Estimates for ideal, clean interfaces

[ML-estimated r²SCAN+rVV10] hexagonal Mg (10-10) on orthorhombic CsCuO (100) (remark: this method failed a lab check: work of separation): work of interfacial separation = 0.71 J/m2
[ML-estimated r²SCAN+rVV10] Fm-3m InTe(111) on I4/mmm Bi2O2Se(101) (remark: this method failed a lab check: work of separation): work of interfacial separation = 0.56 J/m2
[ML-estimated r²SCAN+rVV10] tetragonal ZnP2 (001) on trigonal Hf2N2S (01-11): work of interfacial separation = 0.64 J/m2
[ML-estimated r²SCAN+rVV10] Fm-3m Rb2S(111) on P213 OsSi(110): work of interfacial separation = 0.82 J/m2
[ML-estimated r²SCAN+rVV10] tetragonal WB (112) on hexagonal Zr (10-11): work of interfacial separation = 4.62 J/m2
[ML-estimated r²SCAN+rVV10] trigonal Ta2C (0001) on cubic CoSi (111): work of interfacial separation = 5.32 J/m2
[ML-estimated r²SCAN+rVV10] CsCl-type TlCl (100) on tetragonal CaMoO4 (001): work of interfacial separation = 0.27 J/m2
[ML-estimated r²SCAN+rVV10] orthorhombic SrZnO2 (001) on columbite MgNb2O6 (100): work of interfacial separation = 1.66 J/m2
[ML-estimated r²SCAN+rVV10] hexagonal Nb3Se4 (10-10) on CsCl-type LiTl (100): work of interfacial separation = 1.31 J/m2
[ML-estimated r²SCAN+rVV10] bcc K (110) on bcc Nb (110): work of interfacial separation = 0.82 J/m2
[ML-estimated r²SCAN+rVV10] tetragonal BaNb7O9 (001) on cubic TiRu (110): work of interfacial separation = 2.19 J/m2
[ML-estimated r²SCAN+rVV10] Rh(001) on LaInO3(001) (orthorhombic perovskite structure) (remark: this method failed a lab check: a work of adhesion's change between two substrates): work of separation (WoS) = 2.15 J/m2
[ML-estimated r²SCAN+rVV10] cubic Co2MnSi (111) on orthorhombic Ca3GeO (110) (remark: this method failed a lab check: work of separation): work of interfacial separation = 2.36 J/m2
[ML-estimated r²SCAN+rVV10] Cmcm CaSO4(001) on Immm CsS(011): work of interfacial separation = 0.26 J/m2
[ML-estimated r²SCAN+rVV10] P6/mmm NdGa2(10-12) on Fm-3m Na2Se(111) (remark: this method failed a lab check: work of separation): work of interfacial separation = 0.76 J/m2
[ML-estimated r²SCAN+rVV10] rutile RuO2 (100) on hexagonal AuSn (0001): work of interfacial separation = 1.26 J/m2
[ML-estimated r²SCAN+rVV10] δ-Ni2Si (100) on tetragonal RbAlF4 (001) (remark: this method failed a lab check: work of separation): work of interfacial separation = 0.26 J/m2
[ML-estimated r²SCAN+rVV10] tetragonal VNi3 (001) on orthorhombic CaSO4 (010) (remark: this method failed a lab check: work of separation): work of interfacial separation = 0.67 J/m2
[ML-estimated r²SCAN+rVV10] Pm-3m CsCl(110) on P42/nmc ZrO2(100): work of interfacial separation = 0.5 J/m2
[ML-estimated r²SCAN+rVV10] rhombohedral NiS (11-20) on hexagonal NdGa2 (10-11): work of interfacial separation = 2.09 J/m2
[ML-estimated r²SCAN+rVV10] Fm-3m Rh2P(100) on Pm-3m LaZn(100): work of interfacial separation = 4.59 J/m2
[ML-estimated r²SCAN+rVV10] P6/mmm HfB2(11-20) on I4/mmm TiGa3(001): work of interfacial separation = 3.91 J/m2
[ML-estimated r²SCAN+rVV10] Ta2O5 (110) (B-type pentoxide structure) with a Nb (110) overlayer (remark: this method failed a lab check: a work of adhesion's change between two substrates): work of separation (WoS) = 2.03 J/m2
[ML-estimated r²SCAN+rVV10] antifluorite K2Te (111) on rhombohedral CuAlO2 (01-12): work of interfacial separation = 0.32 J/m2
[ML-estimated r²SCAN+rVV10] orthorhombic P (010) on tetragonal SnO2 (100): work of interfacial separation = 0.34 J/m2
[ML-estimated r²SCAN+rVV10] trigonal Sb2Te (0001) on β-Mo2N (101): work of interfacial separation = 2.78 J/m2
[ML-estimated r²SCAN+rVV10] fcc Co (100) on tetragonal VNi3 (001): work of interfacial separation = 6.44 J/m2
[ML-estimated r²SCAN+rVV10] tetragonal Mo3B2 (110) on hexagonal C (0001): work of interfacial separation = 1 J/m2
[ML-estimated r²SCAN+rVV10] Pnma PtSi(101) on P-3m1 HfTe2(0001): work of interfacial separation = 0.66 J/m2
[ML-estimated r²SCAN+rVV10] rhombohedral MoS2 (0001) on cubic NaF (100): work of interfacial separation = 0.26 J/m2
[ML-estimated r²SCAN+rVV10] Cmcm ScGe(111) on I-42d CuGaSe2(103) (remark: this method failed a lab check: work of separation): work of interfacial separation = 1.37 J/m2
[ML-estimated r²SCAN+rVV10] P6/mmm VB2(10-11) on Pm-3m NbRh3(110): work of interfacial separation = 4.19 J/m2